monoclinic Li2As7Se12 (Cm) was studied in ML-r2SCAN, where its predicted VBM–CBM gap equals 0.00 eV.

Within ML-r2SCANh, rhombohedral CdYSbSe (R3m) is found to have an optical dielectric constant of 9.0.

Within ML-r2SCAN+rVV10, monoclinic H3C3N2 (C2) is found to have an effective mass of holes of 4.1 m0.

Within ML-r2SCAN+rVV10, Al2SnO5 (Cmcm) (remark: without LO-TO splitting) is found to have a highest Γ-point phonon frequency of 872 cm-1.

the tetragonal Co5Rh4Si10 (110) surface (P4/mbm) was studied in ML-r2SCAN, where its E_vac − EF equals 4.80 eV.

tetragonal La2NiMg3K4 (P-4m2) was studied in ML-r2SCAN, where its free-carrier plasma frequency equals 2.41 eV.

The Nb–P antisite pair in cubic TaNb28VP22 (I-43d) (charge: 0) was studied in ML-r2SCAN, where its defect formation energy E_form of a closely spaced antisite pair equals 3.87 eV.

the LaAlO3/Ca0.5Pb0.5Hf0.5Ti0.5O3 heterojunction on LSAT(001) was studied in an ML model of a dielectric-dependent hybrid + spin-orbit coupling (remark: this method failed a lab check), where its hole barrier from LaAlO3 into Ca0.5Pb0.5Hf0.5Ti0.5O3 equals -1.32 eV.

Within ML-HSE06, triclinic Ba3Mo2As4 (P-1) is found to have a predicted VBM–CBM gap of 0.00 eV.

Within ML-r2SCAN, Nb3Os on amorphous ZrO2 (remark: a learned potential made the glass; this method failed a lab check) is found to have an effective work function of 3.93 eV.

Within ML-r2SCAN, O in the Pd matrix (T = 900 K) is found to have a segregation free energy at grain boundaries (ΔF_seg) of -0.49 eV.

Bi6CrO12 (Pnnm) was studied in ML-r2SCAN (remark: without LO-TO splitting), where its highest Γ-point phonon frequency equals 800 cm-1.

Within an ML model of a dielectric-dependent hybrid + spin-orbit coupling, PbHfO3/Ba0.5Sr0.5GeO3 on BaSnO3(001) (remark: this method failed a lab check) is found to have a hole barrier from PbHfO3 into Ba0.5Sr0.5GeO3 of 0.46 eV.

Within ML-r2SCAN+U, Ba2RhNbO6 (R-3) is found to have a predicted VBM–CBM gap of 1.58 eV.

The As–Mn antisite pair in orthorhombic ZrMnAs (Pnma) (charge: 0) was studied in ML-r2SCAN, where its defect formation energy E_form of a closely spaced antisite pair equals 2.86 eV.

monolayer phosphorene on Hf(0001) was studied in ML-r2SCAN+rVV10, where its unrelaxed work of adhesion equals 5.05 J/m2.

the Cd0.375Zn0.625Se/GaP0.625As0.375 heterojunction on GaAs0.75P0.25(001) was studied in ML-HSE06 + spin-orbit coupling (remark: this method failed a lab check), where its electron barrier from Zn0.625Cd0.375Se into GaAs0.375P0.625 equals 0.52 eV.

melt-quenched amorphous W13Ga11S76 (at.%) was studied in ML-r2SCAN+rVV10 (remark: a learned potential made the glass), where its formation energy E_f equals -0.34 eV atom⁻¹.

orthorhombic MgNi2Ge2 (Pmmn) was studied in ML-PBEsol, where its ρ(300 K) equals 12.6 μΩ·cm.

tetragonal CaMn4B4 (P42/nmc) was studied in ML-r2SCAN, where its ρ(300 K) equals 71 μΩ·cm.

the PbSnO3/BiY0.75Al0.25O3 heterojunction on Ba0.5Sr0.5Hf0.75Sn0.25O3(001) was studied in an ML model of a dielectric-dependent hybrid + spin-orbit coupling (remark: this method failed a lab check), where its hole barrier from PbSnO3 into BiAl0.25Y0.75O3 equals -0.34 eV.

Within ML-r2SCAN+U+rVV10, hexagonal K3Mo2Br9 (P63/m) is found to have an effective mass of electrons of 2.67 m0.

Nb (110) bonded to wolframite-structured ZnWO4 (010) was studied in ML-r2SCAN+rVV10 with HSE06 band edges, where its Ec − EF at the interface equals 0.42 eV.

Within ML-r2SCAN, quasi-harmonic to first order, orthorhombic Ta3Ga (Pmmn) is found to have a mean linear thermal expansion coefficient at 300 K from r2SCAN of 6.9 ×10⁻⁶ K⁻¹.